{"formula": "AuPo2Te3", "sg": "Cmcm", "xc": "ML-r2SCAN", "Fermi-level DOS including spin-orbit effects [per eV per atom]": 0.49}